Approximate values: calculated results with some random noise added.

The approximate r²SCAN with HSE06 band edges prediction for the Schottky barrier Φn of a NbPt₂/AlP(001) Schottky contact (remark: this method failed its lab check) is about 1.03 eV.
Turning to Zn in place of Al or Ga at the interface of Al0.25Ga0.75As on GaAs(001) (1.56×10¹⁴ per cm²), the approximate r2SCAN meta-GGA interface segregation energy with respect to a bulk-like site in GaAs amounts to about 0.00 eV.
The predicted charge-state transition level (0/−) referenced to the VBM for the complex formed by cadmium on the gallium site and cadmium on the gallium site in gallium nitride, using approximate HSE06 hybrid DFT, is about 0.5 eV.
Approximate HSE06 hybrid DFT predicts the interface segregation energy with respect to a bulk-like site in AlAs for Zn incorporated on Al or Ga sites at the AlAs/GaAs(001) heterojunction interface (sheet concentration of 1.56×10¹⁴ atoms/cm²) to be about -0.2 eV.
For reference, the approximate r2SCAN meta-GGA unrelaxed work of separation for a BaCu electrode on amorphous ZrO₂ (remark: a learned potential made the glass) is about 3.12 J/m².
Modelling a (101̄2) grain boundary in Ru with interstitial O at site 1 and substitutional O at the loose site with approximate r2SCAN meta-GGA, one finds that the ΔE_seg per defect is about -1.6 eV.
We report the approximate r2SCAN meta-GGA unrelaxed work of separation for a largely disordered Be₃Zr electrode on amorphous HfO₂, with 4.5 O/nm² at the interface (remark: a learned potential made the glass) as about 3.56 J/m².
The approximate r2SCAN meta-GGA prediction for the energy at the top of the highest solute-atom jump of diffusion of the Ti_{Zn}-V_{Zn} complex in zinc oxide (neutral charge state) is 1.67 eV.
In the approximate r2SCAN meta-GGA description of a Hf₃Pt electrode on amorphous HfO₂ (remark: a learned potential made the glass), the unrelaxed work of separation is about 3.62 J/m².
For reference, the approximate HSE06 hybrid DFT charge-state transition level (5+/3+) referenced to the VBM for the complex formed by carbon on the oxygen site and iron on the gallium site in monoclinic gallium oxide (remark: the host may rearrange around C_O–Fe_Ga(+5); C_O–Fe_Ga(+5) may not be converged) is 2.02 eV.
The value we adopt for the approximate r²SCAN+rVV10 with HSE06 band edges valence band offset (ScN relative to CdSe) of the ScN(100)/cubic CdSe(100) interface is 1.05 eV.
Question: For Bi in place of Sb at the interface of InAs on GaSb(001) (1.33×10¹⁴ per cm²), what is the change in the band discontinuities ΔEv and ΔEc (InAs minus GaSb) in approximate HSE06 hybrid DFT? Answer: about 0.0 eV.
The approximate HSE06 hybrid DFT data give the interface segregation energy with respect to a bulk-like site in Al₀.₂₅Ga₀.₇₅N for Al₀.₂₅Ga₀.₇₅N on (0001) GaN with Te substitution for N at the interface (sheet concentration of 2.85×10¹⁴ atoms/cm²) as -0.2 eV.
Approximate HSE06 hybrid DFT | C on O's site next to Sn on Ga's site in beta-Ga2O3 (C2/m) (remark: C_O–Sn_Ga(+5) may not be converged; C_O(+5) may not be converged) | complex binding energy for Fermi level at the host's own trapped hole's level (positive if bound) | about -1.32 eV
We consider the Sb(0001)–1L-PtS₂ interface (remark: this method failed a lab check: a barrier's change between two contacts, against spectra), for which the approximate r²SCAN+rVV10 with HSE06 band edges Schottky barrier Φp is 1.90 eV.
As for the W host with Si solute at T = 900 K, the grain boundary segregation energy for the lowest-energy site with approximate r2SCAN meta-GGA comes out at -2.05 eV.
At the approximate r2SCAN meta-GGA level, the complex binding energy for V_{Si} (q = -1) + Liᵢ (q = +1) ⇌ (V_{Si}-Liᵢ) (q = 0) (positive if bound) for the complex formed by a silicon vacancy and lithium in an interstitial position in alpha-quartz silica (remark: the host may rearrange around v_Si–Li_i(0)) is about 2.80 eV.
Turning to the complex formed by carbon on the oxygen site and magnesium on the hafnium site in m-hafnium oxide (remark: the host may rearrange around C_O–Mg_Hf(+4); C_O–Mg_Hf(+4) may not be converged), the approximate PBE0 charge-state transition level (4+/2+) referenced to the VBM amounts to 3.13 eV.
